# Surrogate-model predictions (not calculations)

Crystal & Space group & Functional & Plasma energy [eV] \\
\hline
MnRu2Os5 & I4/mmm & ML-DFT-r2SCAN & 5.62 \\
Ni5Cu2Zn2 & P-1 & ML-DFT-r2SCAN & 4.49 \\
YPd$_5$Si & P4/mmm, #123 & ML-DFT-r2SCAN & 4.11 \\
Pt$_3$Cd & Pm$\bar{3}$m, #221 & ML-DFT-r2SCAN & 6.29 \\
Ba6Cr3In4Ru7Rh2 & Cmcm & ML-DFT-r2SCAN & 1.83 \\
Ta$_7$Mo$_5$ & I2$_1$3, #199 & ML-DFT-r2SCAN & 5.53 \\
Al$_3$Zn$_3$Co$_2$Cu$_3$Pd & Pmmm, #47 & ML-DFT-r2SCAN & 4.50 \\
Ba2Ga2Si2Pt3Rh3 & Cm & ML-DFT-r2SCAN & 3.58 \\